Estimates from a network trained on simulations (not simulated directly):

Within ML-HSE06 hybrid DFT, interstitial O in Mg2As2O7 (space group P-1) (remark: further charges may be stable) is found to have a transition level ε(0/+) measured from the VBM of 1.50 eV.

Within ML-r²SCANh, KTlTeS<sub>4</sub> (space group P2<sub>1</sub>) is found to have a high-frequency relative permittivity of 5.45.

NbSb<sub>2</sub>(20-1) (C2/m) on top of ZrSi(010) (Cmcm), fit 3 was studied in ML-r²SCAN+rVV10 (remark: this method failed a lab check), where its separation work equals 1.68 J/m^2.

Zr<sub>3</sub>SnO<sub>4</sub>F<sub>6</sub> (space group Fm-3m) was studied in ML-HSE06 hybrid DFT, where its predicted band gap E<sub>g</sub> equals 3.52 eV.